Values estimated by a neural network for possibly hypothetical materials

We ran ML-r2SCAN, from the Fermi surface on IrRe2N in P6_3/mmc and found that its mean plasma energy ħω_p is 5.59 eV. We ran ML-DFT (r2SCAN) on AlMg3Ca4 in P4/mmm and found that its plasma frequency ωp is 4.81 eV. We ran ML-DFT (r2SCAN) on Ir5PtCa in P4/mmm and found that its plasma frequency ωp is 5.12 eV. We ran ML-DFT (r2SCAN) on CuNiSb2 in Pmma and found that its plasma frequency ωp is 5.71 eV. When In3AuPtSc3 in P-6 is calculated with ML-DFT (r2SCAN), the plasma frequency ωp is 3.94 eV. We ran ML-DFT (r2SCAN) on Rh2TiSn in I4/mmm and found that its plasma frequency ωp is 2.59 eV. We ran ML-DFT (r2SCAN) on PtRh3La6 in P2_1/m and found that its plasma frequency ωp is 1.95 eV. We ran ML-DFT (r2SCAN) on Ag4Au4Al in I4/mmm and found that its plasma frequency ωp is 7.21 eV. We ran ML-DFT (r2SCAN) on Pd2Te in I4/mmm and found that its plasma frequency ωp is 6.20 eV. When MnFePt2Rh4 in P42mc is calculated with ML-DFT (r2SCAN), the plasma frequency ωp is 4.38 eV. When In4Co3 in P4_2/mmc is calculated with ML-DFT (r2SCAN), the plasma frequency ωp is 2.36 eV. When Co7Fe5La in Imm2 is calculated with ML-r2SCAN, from the Fermi surface, the mean plasma energy ħω_p is 3.67 eV.